1. orthorhombic LaMoN3 in Pmc2_1: ML-r2SCAN E_form -1.1 eV atom⁻¹
2. tetragonal Sr4NiPd3B4N4 in P-42m: ML-r2SCAN bulk modulus B_0 118 GPa